- Sr2Au2As3 (C2/m, #12): ML-r²SCAN+rVV10 vm 2.10 km s⁻¹
- Pr5Nb2O12 (C2/m, #12): ML-DFT-r2SCAN vm 3.51 km s⁻¹
- EuFeCoAs2 (I-4m2): ML-DFT-r2SCAN vm 2.43 km s⁻¹
- Sc3PdAl2 (Pca2_1, #29): ML-DFT-r2SCAN vm 3.60 km s⁻¹
- LaY(BF4)6 (R-3, #148): ML-DFT-r2SCAN vm 2.09 km s⁻¹
- Mg2NiCu3In2 (P3m1, #156): ML-DFT-r2SCAN vm 2.68 km s⁻¹
- Cu2MgSnTe3S (Cm): ML-r²SCAN+rVV10 vm 2.23 km s⁻¹
- La6MgAlIn7Ga7 (I-43m): ML-DFT-r2SCAN vm 2.36 km s⁻¹
- TiNb2O (P4/nmm, #129): ML-DFT-r2SCAN vm 3.13 km s⁻¹
- Dy4CoPd (F-43m): ML-DFT-r2SCAN vm 1.76 km s⁻¹
- B2Sn2Se5 (C2/m, #12): ML-r²SCAN+rVV10 vm 1.73 km s⁻¹
- Cu4AlO8 (P-1, #2): ML-r²SCAN+U vm 3.44 km s⁻¹
- La4Au2N (I4/mmm, #139): ML-DFT-r2SCAN vm 1.82 km s⁻¹
- YSbTe (I4/mmm, #139): ML-r²SCAN+rVV10 vm 2.67 km s⁻¹
- CaMg3Si2 (C2/m): ML-DFT-r2SCAN vm 4.38 km s⁻¹
- Pd2Pt3Ag (I4/mmm): ML-DFT-r2SCAN vm 2.15 km s⁻¹